| compound | space group | case | method | remark | (+/0) charge transition level above the VBM [eV] |
|---|---|---|---|---|---|
| InGaO3 | R-3, no. 148 | Cl_O defect | ML-r2SCAN with HSE06 band edges | further charges may be stable | 3.42 |
| Li2MgSnS4 | Pc | Ni on Li's site | ML-r2SCAN with HSE06 band edges | further charges may be stable | 2.01 |